According to ML-HSE06 with spin–orbit coupling, the AlAs0.3125P0.6875–InP heterointerface, coherently strained to (001)-oriented GaAs (remark: this method failed a lab check) has a CBM of InP relative to AlAs0.3125P0.6875 of 0.0 eV.

According to ML-HSE06 with spin–orbit coupling, the In0.0625Al0.8125Ga0.125N–In0.125Al0.5625Ga0.3125N heterointerface, coherently strained to (0001)-oriented GaN (remark: this method failed a lab check) has a CBM of In0.125Al0.5625Ga0.3125N relative to In0.0625Al0.8125Ga0.125N of -0.6 eV.